| Compound | Method | Remark | Gravimetric density [g cm⁻³] |
|---|---|---|---|
| a-Te49Ge34P12Si5 | ML-r2SCAN+rVV10 | a learned potential made the glass | 5.1 |
| Fe68Ni18Mo11Nb3 metallic glass | ML-r2SCAN | a learned potential made the glass | 8.3 |
| a-Se55Te39Si6 | ML-r2SCAN+rVV10 | a learned potential made the glass | 4.8 |
| amorphous Co73Fe18Hf9 | ML-r2SCAN | a learned potential made the glass | 9.6 |
| amorphous Ge33Te45Se22 | ML-r2SCAN+rVV10 | a learned potential made the glass | 5.0 |
| a-Fe58P22B20 | ML-r2SCAN | a learned potential made the glass | 6.5 |
| a-Te52In25Ge23 | ML-r2SCAN+rVV10 | a learned potential made the glass | 5.7 |
| amorphous Hf65Ta23Nb12 oxide | ML-r2SCAN+rVV10 | a learned potential made the glass | 8.4 |